# A fitted model's guesses for known or invented materials

With ML-r2SCAN, we obtain for La6Co2Sn (space group I-43m) a reflectivity (550 nm) of 57 %.

With ML-r2SCAN, we obtain for La$_2$AuZn$_5$ (space group Cmcm) a reflectivity (550 nm) of 60 %.

Calculations on TiNi$_{12}$La$_3$ (space group P4/mmm) with ML-r2SCAN yield a reflectivity (550 nm) of 58 %.

With ML-r2SCAN, we obtain for ReFeN (space group Pnma) a reflectivity (550 nm) of 56 %.

With ML-r2SCAN, we obtain for La3NiPd2In2Hf (space group Amm2) a reflectivity (550 nm) of 53 %.

With ML-r2SCAN, we obtain for Hf$_2$Ag$_6$Zn (space group R$\bar{3}$m) a reflectivity (550 nm) of 61 %.

With ML-r2SCAN, we obtain for Sc2Ir3Pb5 (space group Ibam) a reflectivity (550 nm) of 50 %.

Calculations on PdMg$_2$Bi$_2$ (space group R$\bar{3}$m) with ML-r2SCAN yield a reflectivity (550 nm) of 41 %.